Sc13Rh7IrPt6Ge (P1) | ML-DFT (r2SCAN) | shear modulus μ: 46.2 GPa
ScSn2 (P6/mmm) | ML-DFT (r2SCAN) | shear modulus μ: 29.7 GPa
Zr4IrAu (I4mm, No. 107) | ML-DFT (r2SCAN) | shear modulus μ: 55 GPa
Cs2Au2P2S6 (C2/m, No. 12) | ML-r²SCAN+rVV10 | shear modulus μ: 7.5 GPa